Values estimated by a neural network

When the Fe(110)/SiC(110) (zinc blende structure) interface is calculated with ML-r2SCAN+rVV10 with HSE06 band edges, the n-type barrier height is 0.5 eV.
When the V(110)/AlF₃(011̄2) (rhombohedral trifluoride structure) interface is calculated with ML-r2SCAN+rVV10 with HSE06 band edges, the n-type barrier height is 3.1 eV.
We ran ML-r2SCAN+rVV10 with HSE06 band edges on Rh(111) on CaZrO3(001) (orthorhombic perovskite structure) and found that its n-type barrier height is 2.3 eV.
When the Pd(001)/Ta₂O₅(100) (B-type pentoxide structure) interface is calculated with ML-r2SCAN+rVV10 with HSE06 band edges, the n-type barrier height is 1.1 eV.
We ran ML-r2SCAN+rVV10 with HSE06 band edges on the Os(0001)/CaF₂(110) (fluorite structure) interface and found that its n-type barrier height is 4.6 eV.
When the Ni(111)/CaTiO₃(100) (orthorhombic perovskite structure) interface is calculated with ML-r2SCAN+rVV10 with HSE06 band edges, the n-type barrier height is 0.2 eV.
We ran ML-r2SCAN+rVV10 with HSE06 band edges on In(101) on Y2O3(110) (bixbyite structure) and found that its n-type barrier height is 1.9 eV.
We ran ML-r2SCAN+rVV10 with HSE06 band edges on the NiAl(110)/Li₂SiO₃(100) (lithium metasilicate structure) interface and found that its n-type barrier height is 3.2 eV.
We ran ML-r2SCAN+rVV10 with HSE06 band edges on RuAl(110) on CeO2(110) (fluorite structure) and found that its n-type barrier height is 0.7 eV.
We ran ML-r2SCAN+rVV10 with HSE06 band edges on the Nb(110)/Nb₂O₅(111) (B-type pentoxide structure) interface and found that its n-type barrier height is 0.3 eV.
We ran ML-r2SCAN+rVV10 with HSE06 band edges on the Co(0001)/ZrSiO₄(101) (zircon structure) interface and found that its n-type barrier height is 3.0 eV.
We ran ML-r2SCAN+rVV10 with HSE06 band edges on Rh(001) on CeO2(111) (fluorite structure) and found that its n-type barrier height is 0.9 eV.
We ran ML-r2SCAN+rVV10 with HSE06 band edges on TiN(001) on KMgF3(110) (cubic perovskite structure) and found that its n-type barrier height is 2.0 eV.
When the Rh(001)/CdF₂(110) (fluorite structure) interface is calculated with ML-r2SCAN+rVV10 with HSE06 band edges, the n-type barrier height is 0.9 eV.
We ran ML-r2SCAN+rVV10 with HSE06 band edges on the NiAl(110)/Sr-terminated SrZrO₃(101) (orthorhombic perovskite structure) interface and found that its n-type barrier height is 1.3 eV.
When RuAl(110) on CaTiO3(001) (orthorhombic perovskite structure) is calculated with ML-r2SCAN+rVV10 with HSE06 band edges, the n-type barrier height is 0.2 eV.